Properties predicted by machine learning for real and hypothetical materials (not calculations)

- BeAu contact on AlSb (001): ML-r²SCAN interface energy E_int 0.64 J m-2
- NbCrN contact on Si (111): ML-r²SCAN interface energy E_int 0.42 J m-2
- MgAu on SiGe(001): ML-r²SCAN interface energy E_int 0.85 J m-2
- Zr on AlP(001): ML-r²SCAN interface energy E_int -0.99 J m-2